ML-r2SCAN and r2SCAN+rVV10 gives AlAsSe₃ in P1 a static permittivity of 10.1.
ML-r2SCAN+rVV10 predicts that amorphous Al₂O₃-doped ZrO₂ (17 mol% Al₂O₃) (remark: a learned potential made the glass) has a density of 4.97 g/cm³.